Surrogate-model predictions

Formula, Symmetry, System, Functional, Result
Ge, -, Lu–vacancy pair (Lu_Ge–V_Ge), ML-predicted DFT-HSE06, binding energy E_b for Fermi energy at mid-gap (energy released on pairing) 1.89 eV
4H-SiC, P63mc, Sc on Si's site next to Sn on C's site, ML-predicted DFT-HSE06, binding energy E_b for (Sc_Si-Sn_C)[2+] from Sc_Si[0] + Sn_C[2+] (energy released on pairing) 1.42 eV
alpha-quartz SiO2, P3221, Sc–Te complex (Sc_Si–Te_O), ML-DFT-HSE06, binding energy E_b for Fermi energy at mid-gap (energy released on pairing) 0.63 eV
Si, -, Nb–Sn complex (Nb_Si–Sn_Si), ML-predicted DFT-HSE06, binding energy E_b for neutral pair from neutral constituents (energy released on pairing) 0.08 eV
antiferrodistortive TiSrO3, -, Sc–W complex (Sc_Ti–W_Sr), ML-predicted DFT-HSE06, binding energy E_b for (Sc_Ti-W_Sr)[1−] from Sc_Ti[1−] + W_Sr[0] (energy released on pairing) 0.08 eV
GaN, -, Cu–Si complex (Cu_Ga–Si_Ga), surrogate DFT-HSE06, binding energy E_b for Fermi energy at the valence band edge (energy released on pairing) 0.21 eV
2H-WS2, -, Y–F complex (Y_W–F_i), ML-predicted DFT-HSE06, binding energy E_b for Fermi energy at the valence band edge (energy released on pairing) 0.73 eV
m-HfO2, -, Mn–Si complex (Mn_Hf–Si_Hf), surrogate DFT-HSE06, binding energy E_b for Fermi energy at the conduction band edge (energy released on pairing) -0.66 eV